Learned estimates of DFT results for possibly hypothetical materials (not simulated directly):

Formula  Method  Remark  φ$_{Bp}$ [eV]
SrSi in contact with diamond(110)  ML-r2SCAN with HSE06 band edges  this method failed a lab check  1.45
LaRu$_2$ in contact with β-Ga$_2$O$_3$(100)  ML-r2SCAN with HSE06 band edges  this method failed a lab check  4.14
LaS in contact with Si(001), with W segregated at the interface  ML-r2SCAN with HSE06 band edges  this method failed a lab check  0.68
ZrMo2 on β-Ga2O3(100)  ML-r2SCAN with HSE06 band edges  this method failed a lab check  4.02
Ta$_2$AlC in contact with α-Ga$_2$O$_3$(0001)  ML-r2SCAN with HSE06 band edges  this method failed a lab check  4.65
CuS in contact with 6H-SiC(000$\bar{1}$)  ML-r2SCAN with HSE06 band edges  this method failed a lab check  1.64
YNi on β-Ga2O3(100)  ML-r2SCAN with HSE06 band edges  this method failed a lab check  4.16
Y$_3$Au$_2$ in contact with In$_2$AsP(110)  ML-r2SCAN with HSE06 band edges  this method failed a lab check  0.96
IrGa in contact with Si(001), with F segregated at the interface  ML-r2SCAN with HSE06 band edges  this method failed a lab check  0.46
Zr$_5$Ge$_3$ in contact with InAs(001)  ML-r2SCAN with HSE06 band edges  this method failed a lab check  0.65
Cu$_2$As in contact with H-terminated diamond(110)  ML-r2SCAN with HSE06 band edges  this method failed a lab check  0.32
Nb$_5$Si$_3$ in contact with AlP(001)  ML-r2SCAN with HSE06 band edges  this method failed a lab check  1.66
MoN in contact with O-terminated diamond(110)  ML-r2SCAN with HSE06 band edges  this method failed a lab check  1.96
NiSi$_2$ in contact with O-terminated diamond(001)  ML-r2SCAN with HSE06 band edges  this method failed a lab check  2.29
Hf$_2$Ni in contact with ZnS(110)  ML-r2SCAN with HSE06 band edges  this method failed a lab check  2.34
PdTe$_2$ in contact with Ge(110)  ML-r2SCAN with HSE06 band edges  this method failed a lab check  0.05
TaRu in contact with H-terminated diamond(001)  ML-r2SCAN with HSE06 band edges  this method failed a lab check  0.77
PdGa5 on AlGaN2(0001)  ML-r2SCAN with HSE06 band edges  this method failed a lab check  2.40
Hf$_5$Ge$_3$ in contact with F-terminated diamond(001)  ML-r2SCAN with HSE06 band edges  this method failed a lab check  4.61
LaH$_2$ in contact with GaAs(001)  ML-r2SCAN with HSE06 band edges  this method failed a lab check  0.95
Pt$_5$Ga$_3$ in contact with Ge(001)  ML-r2SCAN with HSE06 band edges  this method failed a lab check  0.00
W$_5$Si$_3$ in contact with GaN(0001)  ML-r2SCAN with HSE06 band edges  this method failed a lab check  2.31
ZrPt$_3$ in contact with Ge(111)  ML-r2SCAN with HSE06 band edges  this method failed a lab check  0.03
Pt5Ga3 on Cd2SeTe(110)  ML-r2SCAN with HSE06 band edges  this method failed a lab check  1.06
YRh$_5$ in contact with Si(110), with W segregated at the interface  ML-r2SCAN with HSE06 band edges  this method failed a lab check  0.48
TiCr$_2$ in contact with InP(001)  ML-r2SCAN with HSE06 band edges  this method failed a lab check  0.99
Hf$_3$Rh$_5$ in contact with Si(111), with F segregated at the interface  ML-r2SCAN with HSE06 band edges  this method failed a lab check  0.56
TiPt$_3$ in contact with SiGe(110)  ML-r2SCAN with HSE06 band edges  this method failed a lab check  0.27
Zr$_3$Ir in contact with BAs(001)  ML-r2SCAN with HSE06 band edges  this method failed a lab check  0.76
Y$_5$Sn$_3$ in contact with GaP(001)  ML-r2SCAN with HSE06 band edges  this method failed a lab check  1.39
NiSi$_2$ in contact with β-Ga$_2$O$_3$(100)  ML-r2SCAN with HSE06 band edges  this method failed a lab check  3.93
LaC$_2$ in contact with AlAs(001)  ML-r2SCAN with HSE06 band edges  this method failed a lab check  1.47